# Predictions of a model fitted to DFT for known or invented materials

| Formula | Method | Remark | ΔEc (second layer relative to the first layer) [eV] |
|---|---|---|---|
| InxGa1−xN (x = 0.1875)/CdO heterojunction grown on GaN(10−10) | ML-HSE06 + spin-orbit coupling | this method failed a lab check | -0.98 |
| In0.1875Al0.125Ga0.6875As0.1875P0.8125/GaAs heterojunction grown on GaAs0.3125P0.6875(001) | ML-HSE06 + spin-orbit coupling | this method failed a lab check | -0.08 |
| In0.375Al0.625As0.5Sb0.5/Al0.25Ga0.75Sb on InP(001) | ML-HSE06 + spin-orbit coupling | this method failed a lab check | 0.02 |
| Al0.5625Ga0.4375As0.625Sb0.375/Al0.75Ga0.25As0.9375Sb0.0625 on InP(001) | ML-HSE06 + spin-orbit coupling | this method failed a lab check | -0.21 |
| In0.25Al0.75Sb/In0.1875Al0.8125As0.6875Sb0.3125 on InP(001) | ML-HSE06 + spin-orbit coupling | this method failed a lab check | 0.09 |
| In0.25Al0.1875Ga0.5625As/In0.125Al0.875P on AlAs(001) | ML-HSE06 + spin-orbit coupling | this method failed a lab check | -0.14 |
| AlAs0.4375P0.0625Sb0.5/GaAs1−xSbx (x = 0.4375) heterojunction grown on InP(001) | ML-HSE06 + spin-orbit coupling | this method failed a lab check | -0.39 |
| Zn0.75Mg0.25Se0.25Te0.75/InxGa1−xAs (x = 0.5) heterojunction grown on AlSb(001) | ML-HSE06 + spin-orbit coupling | this method failed a lab check | -1.22 |
| Hg0.5625Cd0.4375S/InAs0.625P0.375 on InP(001) | ML-HSE06 + spin-orbit coupling | this method failed a lab check | 0.43 |
| GaAs/Al0.625Ga0.375As0.875P0.125 heterojunction grown on GaAs(110) | ML-HSE06 + spin-orbit coupling | this method failed a lab check | 0.25 |
| MgS0.4375Se0.3125Te0.25/Al0.625Ga0.375As0.5Sb0.5 heterojunction grown on GaSb(110) | ML-HSE06 + spin-orbit coupling | this method failed a lab check | -0.10 |
| InP/In0.625Ga0.375As0.375P0.625 heterojunction grown on InP(001) | ML-HSE06 + spin-orbit coupling | this method failed a lab check | -0.08 |